Surrogate-model predictions for real and hypothetical materials (not first-principles results)

crystal  space group  theory  bare intraband plasma frequency ħω_p [eV]
RhSn₅  I4/mcm  ML-r2SCAN  4.22
VCo₅Ga₂  I4/mmm  ML-r2SCAN  3.30
La5In2Sn  I4/mcm  ML-r2SCAN  1.76
In₁₁Sb  P6/mmm  ML-r2SCAN  7.24
ZrPt₅Au₂  Fmmm  ML-r2SCAN  3.60
Ti₁₄Mn₇Al₇TcW₄  R3  ML-r2SCAN  1.69
Ga₂Ag₅Zn  Pbam  ML-r2SCAN  7.53
HfMnNi₆  P4/mmm  ML-r2SCAN  3.75
Sr₈MgIr₂  Imma  ML-r2SCAN  2.18
Mg₂NiZn₃  P6/mmm  ML-r2SCAN  6.10
FrGe3  Pm-3m  ML-r2SCAN  4.85
Mn₂FeCo  C2/m  ML-r2SCAN  2.95
SrCuPt₄Pd₂  R-3m  ML-r2SCAN  4.05
BaMg₂Rh  Cmcm  ML-r2SCAN  3.63
CaPtIn₅  P4/mmm  ML-r2SCAN  5.55
MgMn₂Sn₄As₆Se₂  R-3m  ML-r2SCAN+rVV10  2.26
Sc₃In₄Si₃Sn₈  Cm  ML-r2SCAN  3.70
TbRhAg  Pnma  ML-r2SCAN  3.69
Y₆Mg₅Bi  Immm  ML-r2SCAN  2.46
Os12Cu3Al  P4/mmm  ML-r2SCAN  4.66
LaGdSn₅C₅  Cmmm  ML-r2SCAN  3.70
BaCuGa4  Cmcm  ML-r2SCAN  4.86
IrMnRh₂  P4/mmm  ML-r2SCAN  5.18
Mg₃Ag₂Zn₄  C2/m  ML-r2SCAN  6.94
Y₅SiSe₅  Amm2  ML-r2SCAN+rVV10  2.96
Mg3IrPd2  Cmmm  ML-r2SCAN  5.33
DyMnGa  Pmm2  ML-r2SCAN  2.06
LaGa₁₂Si₁₁B₅  Immm  ML-r2SCAN  3.22
Mo₃PtO  Cmcm  ML-r2SCAN  3.93
Ni₇Ge₂Sb  Pc  ML-r2SCAN  3.65
Ti₅WC₅  C2/m  ML-r2SCAN  3.57
BaLa5  C2/m  ML-r2SCAN  2.64